Surrogate-model predictions

{"compound": "baddeleyite-type hafnium dioxide", "system": "(Nb_Hf + Cr_i) complex", "method": "ML-predicted HSE06", "remark": "shallow levels aren't counted", "trap depth Ec − Et (2-/-) [eV]": 0.48}
{"compound": "wurtzite GaN", "space_group": "P63mc", "system": "Ta on Ga's site next to interstitial Na", "method": "estimated HSE06", "Eb (positive = bound) for (Ta_Ga-Na_i) (q = +2) formed from Ta_Ga (q = +1) + Na_i (q = +1) [eV]": -0.28}
{"compound": "monoclinic IGZO (InGaZnO4)", "space_group": "#10", "system": "(Lu_Ga + Na_Ga) complex, ordered alloy phase", "method": "ML-predicted HSE06", "remark": "shallow levels aren't counted", "trap level Et − Ev (-/0) [eV]": 0.82}
{"compound": "wurtzite ZnO", "space_group": "P63mc", "system": "Al on Zn's site next to Sc on Zn's site", "method": "surrogate HSE06", "Eb (positive = bound) for neutral pair from neutral constituents [eV]": -0.45}
{"compound": "cubic calcium fluoride (CaF2)", "space_group": "#225", "system": "(Ta_Ca + O_i) complex", "method": "ML-predicted HSE06", "Eb (positive = bound) for (Ta_Ca-O_i) (q = 0) formed from Ta_Ca (q = +2) + O_i (q = -2) [eV]": 2.73}
{"compound": "zinc-blende silicon carbide", "system": "(O_Si + Pt_Si) complex", "method": "ML-predicted HSE06", "remark": "shallow levels aren't counted", "trap level Et − Ev (+/2+) [eV]": 0.29}
{"compound": "bixbyite indium sesquioxide", "system": "In-vacancy-assisted migration of In-site Lu, q=-3", "method": "surrogate r2SCAN", "migration barrier [eV]": 2.53}
{"compound": "rutile germanium oxide", "space_group": "#136", "system": "(Sr_Ge + H_i) complex", "method": "ML-HSE06", "Eb (positive = bound) for (Sr_Ge-H_i) (q = +2) formed from Sr_Ge (q = +1) + H_i (q = +1) [eV]": 0.42}